crystal	space group	case	functional	formation energy of a pair of neighbouring anti-site defects [eV]
HeLa8N8	F-43m	La–He exchange defect, charge: 0	ML-r²SCAN	1.82
AlCu3Si3SnAu	R3m	Al and Au on each other's sites, charge: 0	ML-r²SCAN	0.59
HfSiTe	P4/nmm	Hf and Si on each other's sites, charge: 0	ML-r²SCAN	3.79
Sc3YO6	Ia-3	Sc and Y on each other's sites, charge: 0	ML-r²SCAN	-0.16
MgY3O	Pm-3m	Y–Mg exchange defect, charge: 0	ML-r²SCAN	2.02
LiCe3S6	Cmc21	Li and Ce on each other's sites, charge: 0	ML-r2SCAN+rVV10	1.24
Sc4BaK3AsSe7	Cm	Ba–Sc exchange defect, charge: 0	ML-r²SCAN	1.88
RuTiGe	P6_3mc	Ru–Ti exchange defect, charge: 0	ML-r²SCAN	1.44
InCo4Se8	F-43m	Co–In exchange defect, charge: 0	ML-r²SCAN	0.44
WGa2	P6222	Ga and W on each other's sites, charge: 0	ML-r²SCAN	2.01
Sr3KSbO6	C2/c	O–K exchange defect, charge: 0	ML-r²SCAN	5.45
Ca2SeS	R3m	S–Se exchange defect, charge: 0	ML-r2SCAN+rVV10	-0.18